compound & symmetry & case & functional & result \\
\hline
ScCuTlCl₆ & No. 5 & (001) face, from the bulk band edges & ML-r2SCAN+rVV10 & electron affinity (EA) 5.95 eV \\
Be₂VP₂O₈ & No. 165 & - & ML-r2SCAN+U shifted to the HSE06 gap & n (E ∥ c, λ = 589 nm) 1.67 \\